| crystal | space group | theory | result |
|---|---|---|---|
| Re2CrSO13 | No. 2 | ML-r2SCAN+rVV10 | bulk modulus 18.8 GPa |
| CaMoS4 | P21/c | ML-DFT (r2SCAN) | formation energy -1.14 eV/atom |
| Sn3La6O2 | No. 139 | ML-r2SCAN+rVV10 | formation energy -1.73 eV/atom |
| Fe(110)/single-layer PdSe2 contact | - | ML-r2SCAN+rVV10 | unrelaxed work of separation 3.82 J/m² |